Surrogate-model predictions

Crystal, Theory, Remark, Work of separation W_sep [J/m²]
hexagonal MgB2(10-11) deposited on cubic ZrB12(111), ML-estimated r2SCAN+rVV10, -, 3.51
tetragonal V3B2(100) deposited on cubic Li3Sb(100), ML-estimated r2SCAN+rVV10, this method failed a lab check: work of separation, 2.25
orthorhombic Ru5Si3(010) deposited on cubic LaPt2(100), ML-estimated r2SCAN+rVV10, -, 3.36
rhombohedral Pt3Te4(0001) deposited on TaN(10-10) [P-62m], ML-estimated r2SCAN+rVV10, -, 1.69